{"formula": "BaGe2NiO6", "sg": "R3, No. 146", "xc": "ML-r2SCANh", "heat of formation [eV per atom]": -2.0}
{"formula": "Ca7NbSi2N9", "sg": "P2_1/m, No. 11", "xc": "ML-r2SCANh", "estimated band gap [eV]": 3.1}
{"formula": "Ca2Cu8PN3", "sg": "P-4, No. 81", "xc": "ML-r2SCAN", "elastic shear modulus [GPa]": 43}
{"formula": "Mg3ZrCo8", "sg": "P3m1", "case": "(0001) surface", "xc": "ML-r2SCAN", "E_vac − EF [eV]": 3.5}
{"formula": "Pd12Ga6Al intermetallic", "sg": "R-3, No. 148", "xc": "ML-r2SCAN", "plasma frequency [eV]": 4.2}
{"formula": "non-crystalline Si22.3P9.3Ba5.6O42.1N20.8", "xc": "ML-r2SCAN with HSE06's shift", "remark": "a learned potential made the glass; this method failed a lab check", "estimated Tauc optical gap [eV]": 5.4}
{"formula": "P63/mcm Nb5N6(0001) on R3m InGaZnO4(11-20)", "xc": "ML-r2SCAN+rVV10 with HSE06 band edges", "remark": "this method failed a lab check", "electron injection barrier [eV]": -0.2}
{"formula": "non-crystalline germanium-arsenic-tellurium-sulfur (37 at.% Ge, 41 at.% As, 18 at.% Te and 4 at.% S)", "xc": "ML-r2SCAN+rVV10", "remark": "a learned potential made the glass", "elastic modulus [GPa]": 37}